Compound; Theory; Remark; Work of separation [J/m²]
P63/mmc Zr2N2S(0001) on P-3m1 BaMg2Bi2(0001); ML-r2SCAN+rVV10; this method failed a lab check; 0.84
TiW(111) (Fd-3m) [bcc (111)] with a PtTe2(0001) (P-3m1) overlayer; ML-r2SCAN+rVV10; this method failed a lab check; 2.66
YGa2(11-20) (P6/mmm) with a NbN(10-12) (P-6m2) overlayer, lattice match 4; ML-r2SCAN+rVV10; this method failed a lab check; 3.23
Bi2Te3(0001) (R-3m) with a RbLaO2(10-14) (R-3m) overlayer; ML-r2SCAN+rVV10; this method failed a lab check; 0.30
Hf5Al3N(0001) (P63/mcm) with a GeO2(10-10) (P3121) overlayer; ML-r2SCAN+rVV10; this method failed a lab check; 4.30
AgGaTe2(101) (I-42d) with a PdSi(101) (Pnma) overlayer; ML-r2SCAN+rVV10; this method failed a lab check; 1.18
CuGaSe2(101) (I-42d) with a BaPbO3(001) (Imma) overlayer; ML-r2SCAN+rVV10; this method failed a lab check; 1.39
Pm-3m LaMg(100) on Fm-3m Au(110); ML-r2SCAN+rVV10; this method failed a lab check; 3.59
SrTiO3(100) (Pm-3m) with a ScSb(100) (Fm-3m) overlayer; ML-r2SCAN+rVV10; this method failed a lab check; 1.15
CdSnP2(100) (I-42d) with a Cu2CdSnTe4(001) (I-42m) overlayer; ML-r2SCAN+rVV10; this method failed a lab check; 0.72
ZrGe2(001) (Cmcm) with a CaCl2(010) (Pnnm) overlayer; ML-r2SCAN+rVV10; this method failed a lab check; 0.58
BaF2(110) (Fm-3m) with a Li(110) (Im-3m) overlayer; ML-r2SCAN+rVV10; this method failed a lab check; 0.62
Cu2ZnSnS4(100) (I-4) with a ScB12(111) (Fm-3m) overlayer; ML-r2SCAN+rVV10; this method failed a lab check; 1.93
V2MoO8(010) (Cmm2) with an Al(100) (Fm-3m) overlayer; ML-r2SCAN+rVV10; this method failed a lab check; 3.17
MgGeN2(010) (Pna21) with a BaO2(001) (I4/mmm) overlayer; ML-r2SCAN+rVV10; this method failed a lab check; 0.91
MoTe2(0001) (P63/mmc) with a Ta2Ni(211) (I4/mcm) overlayer; ML-r2SCAN+rVV10; this method failed a lab check; 1.58
Ga2O3(01-12) (R-3c) with a Si3Ge(112) (P-4m2) [diamond structure (110)] overlayer, lattice match 2; ML-r2SCAN+rVV10; this method failed a lab check; 1.92
MgGeN2(100) (Pna21) with an Ag3AsS4(110) (Pmn21) overlayer; ML-r2SCAN+rVV10; this method failed a lab check; 1.02
RbAu(110) (Pm-3m) with a Mo2B(211) (I4/mcm) overlayer; ML-r2SCAN+rVV10; this method failed a lab check; 1.58
WS2(0001) (P63/mmc) with an YSi(001) (Cmcm) overlayer; ML-r2SCAN+rVV10; this method failed a lab check; 0.65
BaO(100) (Fm-3m) with a GeO2(110) (P42/mnm) overlayer; ML-r2SCAN+rVV10; this method failed a lab check; 0.59
P(010) (Cmce) with a Pt2Si(100) (I4/mmm) overlayer; ML-r2SCAN+rVV10; this method failed a lab check; 1.16
ZnV2O6(10-1) (C2/m) with a TiSi(110) (Pnma) overlayer; ML-r2SCAN+rVV10; this method failed a lab check; 1.74
FeNi3(100) (Pm-3m) with a NdZn(110) (Pm-3m) overlayer; ML-r2SCAN+rVV10; this method failed a lab check; 3.48
Cmc21 MoP2(010) on P213 RuSi(100), fit 2; ML-r2SCAN+rVV10; this method failed a lab check; 2.38
F-43m GaAs(110) on Pm-3m BaSnO3(100), fit 2; ML-r2SCAN+rVV10; this method failed a lab check; 0.94
YIr2(111) (Fd-3m) with a KrF2(101) (I4/mmm) overlayer; ML-r2SCAN+rVV10; this method failed a lab check; 5.16
BaTe2(112) (I4/mcm) with a NaF(100) (Fm-3m) overlayer; ML-r2SCAN+rVV10; this method failed a lab check; 0.35
ZnF2(100) (P42/mnm) with a HoAs(100) (Fm-3m) overlayer, lattice match 2; ML-r2SCAN+rVV10; this method failed a lab check; 1.08
Ia-3 Dy2O3(110) on Pnma SnS(100); ML-r2SCAN+rVV10; this method failed a lab check; 0.84
R-3m Ba3P2O8(0001) on Pnma TiSi(110); ML-r2SCAN+rVV10; this method failed a lab check; 0.70
MoS2(0001) (R3m) with a B6As(10-11) (R-3m) overlayer; ML-r2SCAN+rVV10; this method failed a lab check; 0.56